Properties predicted by machine learning (not calculations):

Crystal; Space group; Case; Functional; Remark; Result
OsB2/ZnS (001); -; -; ML-r2SCAN with HSE06 band edges; this method failed a lab check; electron Schottky barrier 1.21 eV
YSe on F-terminated diamond(001); -; -; ML-r2SCAN; -; γ_int -3.49 J/m2
CsNaIrN; P312; -; ML-r2SCAN; -; ΔHf -0.17 eV/atom
Nb3In on O-terminated diamond(001); -; -; ML-r2SCAN; -; γ_int -4.22 J/m2
monazite TbPO4; -; (102)-oriented surface, from the bulk band edges; ML-r2SCAN; 4f levels left out; VBM depth below vacuum 7.84 eV
GeMoO2; P2/c; -; ML-HSE06; -; estimated E_gap 0.00 eV
La2YAlO6; P2_1/c; -; ML-r2SCAN; without LO-TO splitting; highest-frequency Γ mode without LO–TO splitting 685 cm-1
amorphous S27Ge13Se60; -; -; ML-r2SCAN+rVV10; a learned potential made the glass; elastic modulus (E) 11.3 GPa
EuTa2S6; I4/mmm; -; ML-r2SCAN; -; plasma energy 1.64 eV
Al0.5Ga0.5P/InP on InP(001); -; -; ML-HSE06 with spin–orbit coupling; this method failed a lab check; valence band offset ΔEv (positive if lower in the second layer) 0.15 eV
amorphous 65.6ZrO2–26.9TiO2–7.5La2O3 (mol%); -; -; ML-r2SCAN+rVV10; a learned potential made the glass; formation energy -3.62 eV/atom
amorphous Si81B19 oxide; -; -; ML-r2SCAN with HSE06's shift; "a learned potential made the glass; this method failed a lab check"; estimated optical gap E_opt from Tauc extrapolation 8.22 eV
monolayer GaSe on ZrSiSe; -; -; ML-r2SCAN+rVV10 with HSE06 band edges; this method failed a lab check; electron Schottky barrier 1.60 eV
Ca(001) on NiGe(111) (MnP structure); -; -; ML-r2SCAN+rVV10; this method failed a lab check; interfacial cleavage energy 2.20 J/m2
Sr3La2AlP; Cmcm; -; ML-r2SCAN+rVV10; -; plasma energy 1.55 eV
CaNiO2; I4_1/amd; (001)-oriented surface, from the bulk band edges; ML-HSE06; -; VBM depth below vacuum 4.92 eV
Ba2WO5; Cmc2_1; -; ML-r2SCAN; -; estimated E_gap 3.47 eV
BaSr2MoN4; Pmn2_1; -; ML-r2SCAN; -; hole effective mass 2.65 m0
amorphous Co51Fe30B16Zr3; -; -; ML-r2SCAN; "a learned potential made the glass; the modulus is about 15% above a fully relaxed glass's"; elastic modulus (E) 168 GPa
S3Co; Pmmn; (010)-oriented surface; ML-r2SCAN; -; specific surface energy 0.18 J/m2
Mg5Ni3Ta4O18; P3; neutral O-site vacancy, in the oxygen-rich limit; ML-r2SCAN+U; -; formation energy E_f 6.13 eV
W dissolved in Pd at 800 K; -; -; ML-r2SCAN; -; ΔG_seg (bulk → GB) -0.15 eV
pyrochlore AlF3; -; (111)-oriented surface, from the bulk band edges; ML-HSE06; -; VBM depth below vacuum 12.06 eV
RbFeCr2O8; P-3m1; (10-10)-oriented surface, from the bulk band edges; ML-HSE06; -; VBM depth below vacuum 9.72 eV
Ir; Fm-3m; dilute Zr dopant; ML-r2SCAN; -; ΔH_sol (elemental solute reference) -2.32 eV
Ti5NbIn6; Immm; -; ML-r2SCAN; -; plasma energy 2.71 eV
HfRuAl3; P3m1; -; ML-r2SCAN; -; incompressibility 147 GPa
Ce2ON2; Cmc2_1; -; ML-r2SCAN; -; average linear thermal expansivity at T = 300 K 8.2 10⁻⁶/K
IrGe; Pnma; (001)-oriented surface; an ML model of the study of adsorption in HSE06+D4 (starting from r2SCAN's structures); -; ΔE_ads of O (HSE06-D4) 1.26 eV
amorphous SiO2/HfO2 with an oxide layer of 75% Ge and 25% W; -; -; ML-r2SCAN; "a learned potential made the glass; this method failed a lab check; the HfO2 is largely crystalline"; ΔVth -0.161 V
R-3m Bi2Te3(0001) on Pm-3m SrZrO3(100); -; -; ML-r2SCAN+rVV10; this method failed a lab check; work of separation (WoS) 0.40 J/m2
VO; Pmmn; -; ML-r2SCAN, quasi-harmonic to first order; -; r2SCAN-calculated average linear thermal expansivity at T = 300 K 8.1 10⁻⁶/K